RT ML-estimated volume per atom of Na2V2CuO7: 13.5 Å³/atom
RT ML-estimated volume per atom of Sr2ZnP2: 26 Å³/atom
RT ML-estimated volume per atom of Cs2EuSiF9: 17.6 Å³/atom
RT ML-estimated volume per atom of In2TbCo10: 13.8 Å³/atom
RT ML-estimated volume per atom of SrTb2Sc2O7: 12.7 Å³/atom